Output of a DFT surrogate for real and hypothetical materials (not calculations)

ML-r²SCAN run on Sr4Mn4O11 in C2/m finished: bulk modulus K = 135 GPa
ML-r2SCAN+rVV10 with HSE06 band edges run on VN(100)/ML HfS2 contact (remark: this method failed a lab check) finished: n-SBH = 0.26 eV
ML-r²SCAN run on BeSbF7 in Imma finished: static relative permittivity = 3.94
ML-r²SCAN run on a-(WO3)0.55(Al2O3)0.25(SiO2)0.2 (remark: a learned potential made the glass) finished: low-frequency dielectric constant = 6.99
an ML model of a dielectric-dependent hybrid + spin-orbit coupling run on β-Al0.75In0.5Ga0.75O3/β-Al0.25In0.25Ga1.5O3 heterostructure on β-Ga2O3(001) (remark: this method failed a lab check) finished: conduction band discontinuity ΔEc (positive if higher in the second layer) = -0.03 eV
ML-HSE run on ZnAu2TiO4 in Pc finished: estimated band gap Eg = 2.03 eV
ML-r2SCAN+rVV10 run on a-(Na2O)0.6(GeO2)0.256(MgO)0.144 (remark: a learned potential made the glass) finished: volumetric mass density = 3.24 g/cm^3
ML-r2SCAN+rVV10 run on tetragonal Zr2Si(001)/cubic Ca3SnO(110) interface (remark: this method failed a lab check) finished: ideal work of separation (W_sep) = 1.33 J m-2
ML-r2SCAN with HSE06's shift run on a-Mo15Ge6Sb34Te45 (remark: a learned potential made the glass; this method failed a lab check) finished: estimated Eg (Tauc) = 0.80 eV
ML-r2SCAN+rVV10 with HSE06 band edges run on Be(0001) on YPO4(100) (zircon structure) finished: n-SBH = 3.67 eV
ML-r2SCAN+rVV10 run on Ca3Tl3SbBr3Cl6 in P-1, at 300 K finished: κL (isotopically pure) = 0.47 W/(m K)
ML-r2SCAN+D3 run on a-As51Se11S38 (remark: a learned potential made the glass) finished: formation energy = -0.02 eV atom⁻¹
ML-HSE run on SrIn2GeO6 in P21/c finished: estimated band gap Eg = 3.46 eV
ML-r2SCAN+rVV10 with HSE06 band edges run on α-AlAsO4(0001) with a tetragonal CdGeAs2(110) overlayer finished: valence band discontinuity ΔEv (positive if higher in the film) = 3.90 eV
ML-r²SCAN run on MoZn in I4/mmm finished: ΔHf = 0.04 eV atom⁻¹
ML-r2SCAN+rVV10 run on AlAsSe2Po2 in P222 (remark: without LO-TO splitting) finished: highest phonon wavenumber at q = 0 (without LO–TO splitting) = 371 cm-1
ML-r²SCAN run on stack with a mixed oxide of promethium (50%) and iodine (50%) between amorphous SiO2 and amorphous HfO2 at a coverage of 10.9×10¹⁴ cations/cm² (remark: a learned potential made the glass; this method failed a lab check; the HfO2 is largely crystalline) finished: ΔVt = -0.672 V
ML-r²SCAN run on amorphous Al51Hf31Si18 oxide (remark: a learned potential made the glass) finished: low-frequency dielectric constant = 10.4
ML-r2SCAN+rVV10 run on Sr2SiAgAs2Se2 in P21/c finished: ΔHf = -1.12 eV atom⁻¹
ML-r2SCAN+rVV10 run on Bi2Fe2Te2S3 in P-3m1 finished: mh = 1.96 m_0
ML-r2SCAN+D3 run on a-Ga33S67 (remark: a learned potential made the glass) finished: estimated band gap excluding tail states = 2.11 eV
ML-r2SCAN with HSE06 band edges run on half-Heusler YNiSb, Se on the Sb site (SeSb), in the growth that favours it most (remark: further charges may be stable) finished: defect formation energy E^f for a mid-gap Fermi level = 1.25 eV
ML-r2SCAN+rVV10 run on C24H46Cl2P2Pd in P-1 finished: shear elastic modulus = 4.81 GPa
ML-r2SCAN with HSE06 band edges run on YSe on top of O-terminated diamond(111) (remark: this method failed a lab check) finished: n-SBH = 4.21 eV
ML-r²SCAN run on amorphous SiO2/HfO2 with a mixed-oxide dipole layer (50% Bi, 50% W) (remark: a learned potential made the glass; this method failed a lab check; the HfO2 is largely crystalline) finished: ΔVt = -0.485 V
ML-r²SCAN run on Li dissolved in Cu at 650 K finished: intergranular segregation free energy = -0.24 eV
ML-r2SCAN+rVV10 run on Lu(OH)2Br in P21/m finished: bulk modulus K = 56 GPa
ML-r2SCAN+rVV10 run on a-(SiO2)0.98(Al2O3)0.02 (remark: a learned potential made the glass) finished: modulus of elasticity = 69 GPa
an ML model of a dielectric-dependent hybrid + spin-orbit coupling run on BaTiO3/LaGaO3 heterostructure on SrTiO3(001) (remark: this method failed a lab check) finished: conduction band discontinuity ΔEc (positive if higher in the second layer) = 2.16 eV
ML-r2SCAN+U run on MgCuF4 in P21/c, (11-1) surface, from the bulk band edges finished: E_vac − E_VBM = 8.05 eV
ML-r²SCAN run on vanadyl arsenate in P1 finished: shear elastic modulus = 27.4 GPa
ML-HSE06 + spin-orbit coupling run on Si1−xGex (x = 0.1875)/Si0.78125Ge0.1875Sn0.03125 heterostructure on Si(001) (remark: this method failed a lab check) finished: conduction band discontinuity ΔEc (positive if higher in the second layer) = -0.02 eV